1. AsPd₆Sr₂ (space group C2/m): ML-r²SCAN formation enthalpy -0.62 eV per atom
2. C₁₄H₁₅AlBCl₄AsO₂ (space group P1̄): ML-HSE06 predicted energy gap 4.10 eV